* Ba2InYS5 (Cmc21): ML-HSE06 sub-gap reflectivity R 0.149
* CsLi2MoF6 (C2): ML-r2SCAN+U electron effective mass mn* (density of states) 0.59 m_0
* CA2 (CaAl4O7) (C2/c), temperature: 300 K: ML-r²SCAN anharmonic linewidth/frequency (heat-capacity-weighted, %) 1.26
* Zr3Pt4Sb4 (I-42m): ML-r²SCAN energy separation between the two lowest conduction bands 0.06 eV